We used a machine-learned model to estimate what the named method would give for every value below; these are not calculations or measurements. Some random noise has been added.

When Au on Si(111) with one Sc atom in an interstitial position at the interface (remark: an idealized interface) is treated with ML-r2SCAN, the bulk-to-interface transfer energy (dopant energy at the best interface site minus that in the semiconductor) is -3.2 eV.
When Sn(100) on Si-terminated Ti₃SiC₂(0001) with 6.2 atoms of F per square nanometre between them (remark: not checked against measurements) is treated with ML-r2SCAN, the interfacial work of separation (both surfaces relaxed, impurity retained by the one that binds it more strongly) is 0.3 J/m².
Our ML-HSE06 estimate of the Eb for neutral defects (> 0 is attractive) for interstitial Cl next to interstitial O in zinc-blende CdTe (F-43m) is about 0.99 eV.
Based on ML-HSE06, the E_bind for neutral pair from neutral constituents (positive if bound) for the O_Ge–Mn_i pair in diamond-cubic Ge is estimated at 2.9 eV.
For the best-site segregation energy for an extra Cr atom between lattice sites at the junction of CaAl₂ and Si(100) (remark: an idealized interface), the ML-r2SCAN value is -1.9 eV.
Density functional theory with ML-r2SCAN+rVV10 puts the interfacial work of separation for the Sn(100)-on-HfGeO₄(001) interface carrying S at a dose of 3.2e14 cm^-2 (remark: this method failed a lab check: a work of adhesion's change between two substrates) at about 0.37 J/m².
Within the ML-HSE06 approximation, the pairing energy for neutral pair from neutral constituents (isolated defects minus complex) for a Mn–P defect pair (Mn_i–P_N) in cubic BN (F-43m, #216) takes the value 1.0 eV.
Checked the ML-HSE06 E_bind for neutral defects (> 0 is attractive) for the Ni interstitial paired with Si-site Na (Ni_i–Na_Si) in zinc-blende GeSi (an ordered alloy) and got about 1.8 eV.
Method: ML-HSE06; property: interstitial trapping energy; structure: a single C interstitial attached to the P2V cluster in diamond cubic silicon (Fd-3m, No. 227) (remark: all defects neutral); value: about 3.5 eV.
For a Zr interstitial defect neighboring a vanadium substitutional in germanium, we find the ML-HSE06 pair binding energy for neutral defects (isolated defects minus complex) to be 1.7 eV.
The ML-r2SCAN+rVV10 value of the film-substrate work of separation (including relaxation, with the impurity remaining on the surface where it is more stable) for a layer of Pb(001) on a substrate of TaN-terminated ε-TaN-structured TaN(11-21) with Cl at 13.3 atoms per nm² sandwiched between them (remark: this method has passed no lab check, and failed one on pairs that react) is 1.8 J/m².
In this work, the relaxed separation energy per unit area for the Au(111)/YOF(0001) interface after the addition of 12.1 Cl atoms per square nanometre (remark: not checked against measurements) at the ML-r2SCAN level is about 0.2 J/m².
[ML-r2SCAN] The interface segregation energy (lowest-energy interface site minus semiconductor bulk site) for an extra Sc atom between lattice sites at the interface that Si(111) forms with PdSn (remark: an idealized interface) is -2.71 eV.
With ML-r2SCAN+rVV10, the separation energy per unit area (after relaxation, impurity kept on the side that minimizes the energy) for an overlayer of Pb(001) on Pd₂Si(10-11) with Mn at 12.9 atoms per nm² at the buried interface (remark: this method has passed no lab check, and failed one on pairs that react) is about 2.31 J/m².
Note on a single O adatom in the first coordination shell of Ti occupying one Te site in MoTe₂ monolayer: pairing energy (isolated neutral defects minus neutral pair, positive if bound) with ML-HSE06 is 2.8 eV.
Using ML-r2SCAN, we find that the segregation energy per atom (most stable interface position minus a position inside the semiconductor) for N on the Si sublattice in the interfacial region of ScPt/Si(111) (remark: an idealized interface) is -0.9 eV.
Based on ML-HSE06, the binding energy (positive if they attract) (between neutral defects) for boron substituting for tungsten next to hydrogen substituting for sulfur (B_W–H_S) in tungstenite (tungsten disulfide) (P63/mmc) is estimated at 1.30 eV.
